Machine-learning estimates, not calculations

Calculations on a film of fcc Ni(111) on orthorhombic NiSi(011) with ML-estimated r2SCAN+rVV10 yield an interface separation energy of 3.67 J/m^2.
With ML-estimated r2SCAN+rVV10, we obtain for Os(0001) deposited on N-terminated Ti3AlN(111) (remark: this method has passed no lab check, and failed one on pairs that react) a work of interfacial separation per unit area of 4.54 J/m^2.
With ML-estimated r2SCAN+rVV10, we obtain for Pd(001) deposited on CaTiO3(001) (remark: this method failed a lab check: a work of adhesion's change between two substrates) a work of interfacial separation per unit area of 1.19 J/m^2.
Calculations on a film of cubic GaAs(111)B on trigonal La2O2S(0001) with ML-estimated r2SCAN+rVV10 yield an interface separation energy of 0.98 J/m^2.
With ML-estimated r2SCAN+rVV10, we obtain for Pnma ZrPtGe(001) on I4/mmm TaNi2(110) an interface separation energy of 4.05 J/m^2.
With ML-estimated r2SCAN+rVV10, we obtain for a film of kagome CoSn(0001) on CsCl-type NdCd(111) an interface separation energy of 3.35 J/m^2.
With ML-estimated r2SCAN+rVV10, we obtain for a film of rhombohedral RbSmS2(10-14) on rhombohedral KHoS2(10-14) an interface separation energy of 1.07 J/m^2.
Calculations on Ti(0001) deposited on ReB2(10−10) with ML-estimated r2SCAN+rVV10 (remark: this method has passed no lab check, and failed one on pairs that react) yield a work of interfacial separation per unit area of 5.96 J/m^2.
With ML-estimated r2SCAN+rVV10, we obtain for Cmcm AgCuS(010) on I41/amd BaCu2O2(001) an interface separation energy of 0.83 J/m^2.
Calculations on a film of cubic LiBr(110) on cubic K2SnCl6(110) with ML-estimated r2SCAN+rVV10 yield an interface separation energy of 0.19 J/m^2.
Calculations on a film of orthorhombic SrZnO2(100) on orthorhombic Bi2O2S(110) with ML-estimated r2SCAN+rVV10 yield an interface separation energy of 0.66 J/m^2.
With ML-estimated r2SCAN+rVV10, we obtain for a film of orthorhombic Mo2C(101) on orthorhombic SrGa2Te4(010) (remark: this method failed a lab check: work of separation) an interface separation energy of 1.58 J/m^2.
Calculations on Imma BaAg2(112) on P-6m2 NbN(10-10) with ML-estimated r2SCAN+rVV10 yield an interface separation energy of 1.63 J/m^2.
With ML-estimated r2SCAN+rVV10, we obtain for P4/mbm Hf3Si2(110) on P63mc AlN(11-20) (remark: this method failed a lab check: work of separation) an interface separation energy of 2.65 J/m^2.
Calculations on a film of cubic MgAg(111) on tetragonal Sr4P2O(101) with ML-estimated r2SCAN+rVV10 (remark: this method failed a lab check: work of separation) yield an interface separation energy of 1.28 J/m^2.
Calculations on Bi(0001) on NaTaO3(010) (orthorhombic perovskite structure) with ML-estimated r2SCAN+rVV10 (remark: this method failed a lab check: a work of adhesion's change between two substrates) yield a work of interfacial separation per unit area of 0.33 J/m^2.
Calculations on Fd-3m LaPt2(110) on Fd-3m LuIr2(110) with ML-estimated r2SCAN+rVV10 yield an interface separation energy of 4.25 J/m^2.
Calculations on a film of trigonal CaI2(0001) on hexagonal MgTe(10-10) with ML-estimated r2SCAN+rVV10 yield an interface separation energy of 0.18 J/m^2.
With ML-estimated r2SCAN+rVV10, we obtain for a film of fcc Pd(111) on tetragonal PtS(101) (remark: this method failed a lab check: work of separation) an interface separation energy of 2.34 J/m^2.
With ML-estimated r2SCAN+rVV10, we obtain for a film of cubic Mo3Ge(100) on cubic ScN(100) (remark: this method failed a lab check: work of separation) an interface separation energy of 2.03 J/m^2.
With ML-estimated r2SCAN+rVV10, we obtain for a film of hexagonal Ru(10-10) on orthorhombic ScGe2(021) an interface separation energy of 3.88 J/m^2.
With ML-estimated r2SCAN+rVV10, we obtain for a film of cubic HfRu(111) on cubic SrPd2(100) an interface separation energy of 3.04 J/m^2.
Calculations on P-3m1 HfS2(0001) on P21/c TlAsS2(001) with ML-estimated r2SCAN+rVV10 yield an interface separation energy of 0.31 J/m^2.
Calculations on a film of hexagonal Zr(0001) on C15 HfMo2(100) with ML-estimated r2SCAN+rVV10 yield an interface separation energy of 4.36 J/m^2.
Calculations on a film of cubic CdF2(110) on rhombohedral CaCN2(01-12) with ML-estimated r2SCAN+rVV10 yield an interface separation energy of 1.43 J/m^2.
Calculations on a film of L12 Ni3Si(110) on trigonal AlPO4(0001) with ML-estimated r2SCAN+rVV10 (remark: this method failed a lab check: work of separation) yield an interface separation energy of 1.98 J/m^2.
With ML-estimated r2SCAN+rVV10, we obtain for Fm-3m Rh2P(111) on Pnma SrY2O4(001) (remark: this method failed a lab check: work of separation) an interface separation energy of 1.16 J/m^2.
With ML-estimated r2SCAN+rVV10, we obtain for R-3m CuRhO2(10-11) on Pm-3m CsAu(100) an interface separation energy of 1.39 J/m^2.
With ML-estimated r2SCAN+rVV10, we obtain for a film of L12 ScRh3(100) on orthorhombic BiInO3(100) (remark: this method failed a lab check: work of separation) an interface separation energy of 2.44 J/m^2.
Calculations on a film of hexagonal Ti(10-10) on cubic NaF(100) with ML-estimated r2SCAN+rVV10 (remark: this method failed a lab check: work of separation) yield an interface separation energy of 0.74 J/m^2.
With ML-estimated r2SCAN+rVV10, we obtain for a film of hexagonal WC(10-11) on tetragonal Zr3GeO8(101) (remark: this method failed a lab check: work of separation) an interface separation energy of 2.41 J/m^2.
Calculations on a film of fcc Ag(111) on trigonal Ag2F(01-11) with ML-estimated r2SCAN+rVV10 yield an interface separation energy of 1.65 J/m^2.